Estimated by a model fitted to DFT

formula	system	theory	binding energy (positive if they attract) (Ta_Hf(+1) + Cu_i(+2) → Ta_Hf–Cu_i(+3)) [eV]
m-HfO2	interstitial Cu as a nearest neighbour of one Ta atom in place of a host Hf atom	ML-estimated HSE06	-0.36